Estimates, from a fitted model

For each compound: ML-estimated band gap [eV]; ML-estimated Young's modulus [GPa]; ML-estimated thermal conductivity [W/(m K)]
AgAsS10Ta2 = 1.72, 38.0, 1.28
Ge0.9Sn0.1Te = 0.62, 49.3, 1.24
ErO3Sc = 5.87, 230, 2.78
AsK3Se11V2 = 1.26, 22.7, 0.69
AsCuP = 1.19, 118, 2.50
Na2S3Zr = 2.80, 63, 1.97
CdAl2Se3.75S0.25 (I-4) = 3.08, 54, 1.64
ErS6Sc3 = 1.86, 99, 1.98
K0.34Sr0.998Ce0.001PO4.661 = 5.90, 73, 1.67
Cs3Bi0.1Sb1.9Br9 = 2.49, 18.1, 0.296
Ni3P1.95As0.05O8 = 4.71, 159, 5.2
Tb4Ti0.95Zr0.05Se4O4 = 0.25, 99, 1.60
TbSc(FeO3)2 = 1.82, 217, 4.37
MnAlAgS3 = 3.12, 53, 0.99
KSiTbTe4 = 1.51, 26.6, 0.74
Rb3CdBi5O10 = 2.83, 49.3, 0.86